formula	symmetry	functional	vibrational free energy at 1000 K [meV/atom]
IrSrAg2F8	P-1, No. 2	ML-r2SCAN	-352
CsK3Zn4Sb2As2	P-6m2	ML-r2SCAN+rVV10	-486
MgCu2SiTe3Se	Cm, No. 8	ML-r2SCAN+rVV10	-431
Ni18Sc6Ge11	Immm, No. 71	ML-r2SCAN	-360
Mg2VO3	Immm	ML-r2SCAN+U	-167
Dy2Be2PbO7	P-421m	ML-r2SCAN	-201
AlGaNa2Se4	I-4, No. 82	ML-r2SCAN	-421
MnCrLaSr2O7	Cm, No. 8	ML-r2SCAN+U	-244
ZnAl2Ti2O8	C2/c, No. 15	ML-r2SCAN	-160
ScLaGeO5	C2/c, No. 15	ML-r2SCAN	-223
Ag3YTe3	P1, No. 1	ML-r2SCAN	-563
Al2Ca2O5	Pbam, No. 55	ML-r2SCAN	-174
VCaO3F	Pnma, No. 62	ML-r2SCAN	-220
KPrO2	I41/amd	ML-r2SCAN	-323
CrAl2InS6	C2/c, No. 15	ML-r2SCAN	-301
rock-salt KH	-	ML-r2SCAN+rVV10	-266
ZrK2S3	P2_1/m, No. 11	ML-r2SCAN+rVV10	-393
BaCa5Gd4IrO14	C2/c	ML-r2SCAN	-273
LuOSe	C2/m	ML-r2SCAN	-345
HfSr6S8	Fm-3m, No. 225	ML-r2SCAN	-388
Al2Si2HgS8	C2/m, No. 12	ML-r2SCAN	-308
AmLaH2O2	F-43m, No. 216	ML-r2SCAN	-191
Ba5(PO4)3F	P63/m	ML-r2SCAN	-249
Au2In2Cr5Zr8N10	P-6m2, No. 187	ML-r2SCAN	-263
Ba3CdPdO6	R-3c	ML-r2SCAN	-305
MoZnSr2O6	I4/mmm, No. 139	ML-r2SCAN+U	-272
InNdBaO4	P2_1/c, No. 14	ML-r2SCAN	-308
VTaTiO6	P2_1/c, No. 14	ML-r2SCAN	-190
ZrAg3S4	P-43m, No. 215	ML-r2SCAN	-445
V4C3N	R-3m	ML-r2SCAN	-145
Li2Cr3TiSe8	R-3m	ML-r2SCAN	-376
K2O	R-3m, No. 166	ML-r2SCAN+rVV10	-393